Mg3Ir8Au in No. 160 by ML-r²SCAN → localised surface plasmon Q factor (−ε1/ε2) for 633 nm light 0.30
Zr2TiSi4Mo6W5 in Pma2 by ML-r²SCAN → hyperbolic bandwidth 0.000 eV
PtAsSe4 in C2/m by ML-r²SCAN+rVV10 → 12 component of the elastic stiffness tensor in Voigt notation 27 GPa
DyMnSb in No. 62 by ML-r²SCAN → spectral position of the reflectivity minimum 512 nm
CeMgGa in No. 189 by ML-r²SCAN → reflectivity at 450 nm 56.9 %
Tl2TeO4 in No. 55 by ML-r²SCAN → c-axis hole mass mh,c 1.02 m_e
C17H21La in P-1 by ML-r²SCAN+rVV10 shifted to the HSE06 gap → 589 nm absorption coefficient due to k-conserving transitions 0.0 per μm
NaBr in P63mc by ML-r²SCAN+rVV10 → phonon free energy at 50 K 20.5 meV/atom
Be23CrO24 in No. 156 by ML-r²SCAN+U → 11 component of the elastic stiffness tensor in Voigt notation 447 GPa
Ba14Cu2BSb2Ir4 in F-43m by ML-r²SCAN → interband ε2 averaged over 800–2500 nm 14.8
Mg2PdO4 in I4/mmm by ML-r²SCAN → 11 component of the elastic stiffness tensor in Voigt notation 281 GPa
KTc(PoO4)2 in No. 148 by ML-r²SCAN shifted to the HSE06 gap → estimated optical absorption onset relative to Eg 0.205 eV
SnAg4Bi in No. 216 by ML-r²SCAN → magnetization M 0.000 μ_B/atom
Ni2Pt in Fd-3m by ML-r²SCAN → spin polarization P at the Fermi energy -73 %
TiSeO4 in No. 31 by ML-r²SCAN+U → m*_DOS (electrons) 3.6 m_e
Zr3NbRh2 in No. 99 by ML-r²SCAN → AU 0.40
MgBe2SiO5 in No. 36 by ML-r²SCAN → ionic dielectric constant 5.7
Ga6ThTe8 in No. 194 by ML-r²SCAN+rVV10 → estimated minimum direct band gap 0.81 eV
BaSn6 in No. 125 by ML-r²SCAN → ε″ (interband, 0.5 eV) 52
Ni3Nb2O8 in No. 2 by ML-r²SCAN+U → magnetization M 0.001 μ_B/atom
Ba2MnHfO6 in No. 12 by ML-r²SCAN+U → phonon free energy at 200 K 44.3 meV/atom
Sc2CoSn3 in Cm by ML-r²SCAN → reflectivity at 633 nm 56.0 %
Fd-3m La2Zr2O7(110) on P42/mnm MgF2(100) by ML-r²SCAN+rVV10 → shortest film–substrate distance 1.96 Å
Ni3Cu2Ga2 in No. 12 by ML-r²SCAN → ε″ (interband, 0.75 eV) 38.8